Rough figures, taken from calculations and perturbed at random

Crystal  Space group  System  Method  Remark  Result
bixbyite In2O3  -  interstitial Ca (Ca_i) diffusion, 2+ charge state  approximate HSE06  -  migration barrier for 3D diffusion 0.99 eV
baddeleyite (ZrO2)  -  C substitutional on O paired with a Mg substitutional on Zr  approximate HSE06  -  trap level Et − Ev (+2/+4) 2.46 eV
MgO  Fm-3m  F on O's site next to Ti on Mg's site  approximate HSE06  -  complex binding energy for (F_O-Ti_Mg) (q = +1) from F_O (q = +1) + Ti_Mg (q = 0) (isolated defects minus complex) 0 eV
zincblende InP  -  antisite P on the In sublattice paired with a vacancy on the In sublattice  approximate HSE06  P_In–v_In can rearrange into a lower defect; v_In(0) can rearrange into a lower defect; the host may rearrange around v_In(0); v_In can rearrange into a lower defect  complex binding energy for neutral defects (isolated defects minus complex) 2.31 eV
wurtzite GaN  P63mc  Li substitutional on Ga paired with a Li substitutional on Ga  approximate HSE06  the host may rearrange around Li_Ga–Li_Ga(0); the host may rearrange around Li_Ga–Li_Ga(-1)  trap level Et − Ev (−1/0) 1.59 eV
bixbyite Y2O3  -  F substitutional on O paired with a vacancy on the O sublattice  approximate HSE06  -  complex binding energy for EF at midgap (isolated defects minus complex) -0.2 eV
hexagonal BN  -  O substitutional on N paired with a vacancy on the B sublattice  approximate HSE06  v_B can rearrange into a lower defect  complex binding energy for (O_N-V_B) (q = 0) from O_N (q = +1) + V_B (q = -1) (isolated defects minus complex) 3.57 eV
monoclinic HfO2  P21/c  S on O's site next to Ti on Hf's site  approximate HSE06  -  complex binding energy for EF at midgap (isolated defects minus complex) 0.47 eV
zincblende GaAs  F-43m  antisite As on the Ga sublattice paired with a Te substitutional on As  approximate HSE06  -  complex binding energy for (As_Ga-Te_As) (q = +1) from As_Ga (q = 0) + Te_As (q = +1) (isolated defects minus complex) 0.26 eV
monoclinic ZnGaInO4  P2/m  Hf substitutional on In paired with the F interstitial, long-range-ordered alloy  approximate HSE06  Hf_In–F_i(+2) can rearrange into a lower defect; Hf_In–F_i can rearrange into a lower defect; F_i(+1) can rearrange into a lower defect; F_i can rearrange into a lower defect  complex binding energy for (Hf_In-F_i) (q = +2) from Hf_In (q = +1) + F_i (q = +1) (isolated defects minus complex) 0.19 eV
sapphire (Al2O3)  -  Si substitutional on Al  approximate HSE06  some electrons of Si_Al(-2) may be the host's own; some electrons of Si_Al(-3) may be the host's own  trap depth Ec − Et (−3/−2) 0.79 eV
3C-SiC  F-43m  B on Si's site next to B on Si's site  approximate HSE06  -  trap depth Ec − Et (−1/0) 1.89 eV